Estimated by a model fitted to DFT

crystal  system  method  binding energy (positive if they attract) (Ca_Hf(-2) + Ta_Hf(-4) → Ca_Hf–Ta_Hf(-6)) [eV]
ferroelectric orthorhombic HfO2  Ta_{Hf}-Ca_{Hf} associate  surrogate HSE06  -1.01